Estimates for ideal, clean interfaces

{"formula": "ScSi (010) [Cmcm]/GaBO3 (10-11) [R-3c]", "xc": "ML-predicted r2SCAN+rVV10", "remark": "this method failed a lab check: work of separation", "interface separation energy [J/m^2]": 1.67}
{"formula": "TiW (110) [Fd-3m] [bcc (110)]/RuSi (100) [P213]", "xc": "ML-predicted r2SCAN+rVV10", "remark": "this method failed a lab check: work of separation", "interface separation energy [J/m^2]": 4.7}
{"formula": "Hf5Si3 (10-10) [P63/mcm]/ZnO (11-20) [P63mc]", "xc": "ML-predicted r2SCAN+rVV10", "remark": "this method failed a lab check: work of separation", "interface separation energy [J/m^2]": 2.98}
{"formula": "Ni2In3 (0001) [P-3m1]/Ca (110) [Fm-3m]", "xc": "ML-predicted r2SCAN+rVV10", "interface separation energy [J/m^2]": 2.02}